Estimates for ideal, clean interfaces

Rh(100) grown on LaInO₃(100) by estimated r2SCAN+rVV10 (remark: this method failed a lab check: work of separation) → work of separation per unit area 2.07 J/m²
Fm-3m RbI(100) on P-4m2 AlGaAs2(100) [zincblende (110)] by estimated r2SCAN+rVV10 → work of separation per unit area 0.25 J/m²
KLaTe₂(101̄4) grown on LaOF(100) by estimated r2SCAN+rVV10 → work of separation per unit area 0.61 J/m²
Hf-ended orthorhombic perovskite-type SrHfO₃(010)–Hf(0001) interface by estimated r2SCAN+rVV10 (remark: this method failed a lab check: a work of adhesion's change between two substrates) → interface separation energy 1.97 J/m²